Estimates for ideal, clean interfaces

Compound  Functional  Remark  Work of separation W$_{sep}$ [J/m²]
hexagonal Ti$_{3}$Se$_{4}$ (10$\bar{1}$0) on trigonal SnS$_{2}$ (0001)  ML-r²SCAN+rVV10  this method failed a lab check: work of separation  1.15
hexagonal Ru (10$\bar{1}$0) on MoSi2-type OsAl$_{2}$ (001)  ML-r²SCAN+rVV10  this method failed a lab check: work of separation  4.36